## ScRh contact to InAs(001)
ML-r²SCAN with HSE06 band edges results
remark: this method failed a lab check
p-type SBH: 0.8 eV

## FrCoBr3 [P63/mmc]
ML-r²SCAN+U+rVV10 results
asymptotic Curie temperature: -71 K

## La-Pd-Bi compound LaPd6Bi [P4/mmm]
ML-DFT (r2SCAN) results
N(EF) including spin-orbit coupling: 0.31 per eV per atom

## ZnY6Ge2S14 [P3]
ML-DFT (r2SCAN) results
bulk modulus under hydrostatic loading: 64 GPa

## La2In3Ge2 [C2/m]
ML-DFT (r2SCAN) results
interband part of Im ε(ω) at a photon energy of 1.25 eV: 37

## yttrium sulfide Y3S2 [P-3m1]
ML-r²SCAN+rVV10 results
ħω_p,min: 2.3 eV

## neodymium chromium silicide NdCr2Si2 [I4/mmm], (101) face
ML-DFT (r2SCAN) results
half the trace of the surface stress tensor (tensile positive): 0.1 N/m

## CaLuPaV2O10 [P-31m]
ML-DFT (r2SCAN) results
splitting of the top two valence bands: 0.02 eV

## film of cubic LiI(100) on trigonal Ge2As2Te5(0001)
ML-r²SCAN+rVV10 results
interface dipole Δ: 0.0 eV

## trigonal Ti2O(01-11)/orthorhombic LaGaO3(001) contact, lattice match 2
ML-r²SCAN+rVV10 with HSE06 band edges results
remark: this method failed a lab check
p-type SBH: 4.2 eV

## nickel copper selenide Ni3CuSe6 [R3]
ML-DFT (r2SCAN) results
ħω_p,min: 2.7 eV

## VN2O7 [P21], calculated at 300 K
ML-r²SCAN+U results
% of heat-carrying phonon scattering from 4ph processes: 36